Source of all values: a machine-learned model estimating the named method's output, not calculations or measurements. Some random noise has been added.

In the case of a complex of an extra Pd atom between lattice sites and one Cl atom in an interstitial position at nearest-neighbour separation in germanium (remark: all defects neutral), the binding energy from surrogate HSE06 is 1.0 eV.
System: Nb(110)/LiF(110) (rock salt structure) with 3.0 atoms of B per square nanometre between film and substrate (remark: this method failed a lab check: a work of adhesion's change between two substrates); functional: surrogate r2SCAN+rVV10; work of separation (relaxed separated slabs minus the joined interface, per unit area, with the impurity on its preferred side): 0.5 J/m2.
This section concerns a film of Mo(110) on Pd-ended delafossite-type PdCoO2(0001) with 4.4e14 Zr atoms per square centimetre at the interface (remark: not checked against measurements), whose impurity-modified work of separation in surrogate r2SCAN is about 2.44 J/m².
Property: relaxed film-substrate work of separation; system: Ta-ended TaN(0001) (ε-TaN structure) coated with Ni(111), with 0.38 ML of F at the boundary (remark: not checked against measurements); surrogate r2SCAN value: 1.59 J/m2.
Method: surrogate r2SCAN; property: dopant segregation energy; structure: substitutional Ga on the Ge site at the interface that Ge(110) forms with RhSi (remark: an idealized interface); value: -0.8 eV.
For a system consisting of the Nb interstitial at the boundary between Ge(001) and a film of CuZn (remark: an idealized interface), the surrogate r2SCAN segregation energy (dopant energy at the best interface site minus that inside the semiconductor) is -2.6 eV.
